Estimates for ideal, clean interfaces

## Pm-3m Ti3AlN(110) with an I4/mmm Pt2Si(101) overlayer
ML-predicted r2SCAN+rVV10 results
ideal work of separation (W_sep): 4.5 J/m²

## Pn-3m SiC2N4(110) with a P42/mnm NiF2(110) overlayer
ML-predicted r2SCAN+rVV10 results
ideal work of separation (W_sep): 0.6 J/m²

## Fm-3m MgO(100) with an I4/mmm BaO2(001) overlayer
ML-predicted r2SCAN+rVV10 results
ideal work of separation (W_sep): 0.5 J/m²

## Fm-3m BaO(100) with a C2/c ZrMo2O8(001) overlayer
ML-predicted r2SCAN+rVV10 results
ideal work of separation (W_sep): 0.6 J/m²

## I41/amd HfSiO4(110) with an I41/amd ScPO4(110) overlayer
ML-predicted r2SCAN+rVV10 results
ideal work of separation (W_sep): 1.5 J/m²

## Im-3m Nb(111) with a Pm-3m CuAu3(100) overlayer
ML-predicted r2SCAN+rVV10 results
ideal work of separation (W_sep): 4 J/m²

## I41/amd BaCu2O2(001) with a Fm-3m NiO(100) overlayer
ML-predicted r2SCAN+rVV10 results
ideal work of separation (W_sep): 1.1 J/m²

## Pnma BaCu2Se2(001) with a R-3m RbTbSe2(10-14) overlayer
ML-predicted r2SCAN+rVV10 results
ideal work of separation (W_sep): 1.1 J/m²

## P4/nmm LaSF(001) with a Fm-3m Ni(111) overlayer
ML-predicted r2SCAN+rVV10 results
remark: this method failed a lab check: work of separation
ideal work of separation (W_sep): 1.9 J/m²

## Pm-3m HoMg(100) with a Fm-3m TiC(100) overlayer
ML-predicted r2SCAN+rVV10 results
ideal work of separation (W_sep): 2.4 J/m²

## Pm-3m FeNi3(111) with a Pm-3m SrHg(111) overlayer
ML-predicted r2SCAN+rVV10 results
ideal work of separation (W_sep): 2.2 J/m²

## Pn-3m Ag2O(110) with a P6/mmm YSi2(10-10) overlayer
ML-predicted r2SCAN+rVV10 results
remark: this method failed a lab check: work of separation
ideal work of separation (W_sep): 2.5 J/m²

## I41/amd Sn(100) on I41md TaAs(001)
ML-predicted r2SCAN+rVV10 results
ideal work of separation (W_sep): 3.1 J/m²

## Pnma IrSi(101) with a Fm-3m TbTe(100) overlayer
ML-predicted r2SCAN+rVV10 results
ideal work of separation (W_sep): 1.8 J/m²

## P4/mmm NbIr(110) with a P-3m1 Co2AlSi2(0001) overlayer
ML-predicted r2SCAN+rVV10 results
ideal work of separation (W_sep): 4.2 J/m²

## F-43m ZnSe(110) with a Fm-3m ThSe(100) overlayer
ML-predicted r2SCAN+rVV10 results
remark: this method failed a lab check: work of separation
ideal work of separation (W_sep): 0.8 J/m²

## P-3m1 TiTe2(0001) with a Fd-3m HfMo2(100) overlayer
ML-predicted r2SCAN+rVV10 results
ideal work of separation (W_sep): 2.1 J/m²

## Pm-3m NdCd(100) with an I4/mcm CoSn2(101) overlayer
ML-predicted r2SCAN+rVV10 results
ideal work of separation (W_sep): 2.5 J/m²

## Ta-terminated TaN(0001) (tungsten carbide structure) with a Mg(0001) overlayer
ML-predicted r2SCAN+rVV10 results
remark: this method has passed no lab check, and failed one on pairs that react
separation work: 2.9 J/m²

## Cmc21 WP2(010) with a Pm-3n V3Sb(100) overlayer
ML-predicted r2SCAN+rVV10 results
ideal work of separation (W_sep): 3.2 J/m²

## P-6m2 LiPd(10-10) with an I4/mmm TiAl3(112) overlayer
ML-predicted r2SCAN+rVV10 results
ideal work of separation (W_sep): 3.4 J/m²

## Pnma PdGe(101) on P-3m1 HfTe2(0001)
ML-predicted r2SCAN+rVV10 results
ideal work of separation (W_sep): 0.8 J/m²

## P-3m1 La2O3(0001) with a Pnnm RuAs2(010) overlayer
ML-predicted r2SCAN+rVV10 results
ideal work of separation (W_sep): 0.7 J/m²

## P63/mmc Ti2GaN(10-11) with an I4/mcm CoSn2(110) overlayer
ML-predicted r2SCAN+rVV10 results
ideal work of separation (W_sep): 2.2 J/m²

## P-3m1 NiTe2(0001) on Fm-3m HfC(100)
ML-predicted r2SCAN+rVV10 results
ideal work of separation (W_sep): 1 J/m²

## Fm-3m K2Se(110) with a P4/mbm Ta3B2(110) overlayer
ML-predicted r2SCAN+rVV10 results
remark: this method failed a lab check: work of separation
ideal work of separation (W_sep): 1 J/m²

## ZnTiO3(0001) (ilmenite type) with an Au(111) overlayer
ML-predicted r2SCAN+rVV10 results
remark: this method failed a lab check: a work of adhesion's change between two substrates
separation work: 0.9 J/m²

## P4/nmm AgLaOS(102) with a Pm-3m BaZrO3(110) overlayer
ML-predicted r2SCAN+rVV10 results
ideal work of separation (W_sep): 1 J/m²

## R-3m Ba2PCl(01-12) with a R-3m NaInS2(10-14) overlayer
ML-predicted r2SCAN+rVV10 results
ideal work of separation (W_sep): 0.5 J/m²

## P-4m2 HgCdTe2(112) [zincblende (110)] with a Pnnm CuSe2(101) overlayer
ML-predicted r2SCAN+rVV10 results
remark: this method failed a lab check: work of separation
ideal work of separation (W_sep): 0.3 J/m²

## Fm-3m Ni(111) on I-4 Ni3P(100)
ML-predicted r2SCAN+rVV10 results
ideal work of separation (W_sep): 3.8 J/m²

## R-3m Pt3Te4(0001) with a P63/mmc AuSn(0001) overlayer
ML-predicted r2SCAN+rVV10 results
ideal work of separation (W_sep): 0.7 J/m²